Surrogate-model predictions

film of rhombohedral CuAlO2 (01-12) on tetragonal HfO2 (001) | ML-estimated r2SCAN+rVV10 | work of separation: 0.96 J/m²
film of SrTl (111) on Pt2Si (112) | ML-estimated r2SCAN+rVV10 | work of separation: 2.27 J/m²
film of Nb3Si (100) on Li3Sb (100) | ML-estimated r2SCAN+rVV10 (remark: this method failed a lab check: work of separation) | work of separation: 1.79 J/m²
LaAlO3 (10−10) covered by CoAl (110) | ML-estimated r2SCAN+rVV10 (remark: this method failed a lab check: a work of adhesion's change between two substrates) | work of separation: 1.11 J/m²
IrO2 (100) covered by In (101) | ML-estimated r2SCAN+rVV10 (remark: this method has passed no lab check, and failed one on pairs that react) | work of separation: 2.46 J/m²
film of LaScO3 (001) on BP (110) | ML-estimated r2SCAN+rVV10 | work of separation: 1.94 J/m²
Fm-3m Pd(110) on Ia-3 La2O3(110) | ML-estimated r2SCAN+rVV10 (remark: this method failed a lab check: work of separation) | work of separation: 1.8 J/m²
Im-3m K(110) on I4/mmm Na2HgO2(110) | ML-estimated r2SCAN+rVV10 (remark: this method failed a lab check: work of separation) | work of separation: 0.56 J/m²
P-4m2 AlInAs2(112) [zincblende (110)] on Fm-3m CeO2(111) | ML-estimated r2SCAN+rVV10 | work of separation: 0.97 J/m²
film of Hf5Si3 (0001) on WC (11-20) | ML-estimated r2SCAN+rVV10 | work of separation: 4.2 J/m²
film of cubic TaN (100) on Pb2OClF (010) | ML-estimated r2SCAN+rVV10 (remark: this method failed a lab check: work of separation) | work of separation: 0.65 J/m²
film of ZnSe2 (100) on IrAs3 (100) | ML-estimated r2SCAN+rVV10 | work of separation: 0.94 J/m²
film of ZrIr3 (111) on Nb2O5 (100) | ML-estimated r2SCAN+rVV10 (remark: this method failed a lab check: work of separation) | work of separation: 1.99 J/m²
film of Zr3GeO8 (001) on CaWO4 (001) | ML-estimated r2SCAN+rVV10 | work of separation: 2.33 J/m²
film of Zr3Te (100) on YPd3 (100) | ML-estimated r2SCAN+rVV10 | work of separation: 3.42 J/m²
P63/mmc Ti3Al(0001) on Fm-3m VN(100) | ML-estimated r2SCAN+rVV10 | work of separation: 3.49 J/m²